ML-hybrid DFT (HSE06) predicts that iodine on the sulfur site (IS) in ordered Cd$_{0.6}$Hg$_{0.4}$Te$_{0.7}$S$_{0.3}$ in P$\bar{1}$, #2 (remark: further charges may be stable) has a (+/0) charge transition level above the VBM of 0.87 eV.
ML-r2SCAN+rVV10 predicts that the orthorhombic Y$_3$TaO$_7$(100)/cubic Cu$_2$O(110) interface (remark: this method failed a lab check) has a work of interfacial separation of 1.83 J m⁻².
ML-r2SCAN+rVV10 predicts that amorphous Si52Al27B11Ba10 oxynitride with 48% N (remark: a learned potential made the glass) has a ρ of 3.13 g/cm^3.
ML-DFT (r2SCAN) predicts that a (11$\bar{2}$0)-oriented surface of Ti$_4$MoP$_8$PdW$_6$ in P3m1, #156 has a surface formation energy of 2.05 J m⁻².
ML-RPBE gives a (001)-oriented surface of Ni$_4$Ge$_2$Pd$_3$Se$_3$ in P2$_1$, #4 a ΔE_N (RPBE) of 1.83 eV.
ML-DD-RSH-CAM gives a vacancy on the sulfur sublattice (VS) in calcium hafnium sulfide Ca$_2$HfS$_4$ in Pnma, #62 (remark: further charges may be stable) a (+/0) charge transition level above the VBM of 3.06 eV.
ML-DFT (r2SCAN) gives Hf$_2$PtGa$_2$ intermetallic in P4/mbm, #127 a bulk modulus B of 160 GPa.
ML-DFT (r2SCAN) predicts that Ba5AuN in C2/c has a modulus of elasticity in shear of 5.4 GPa.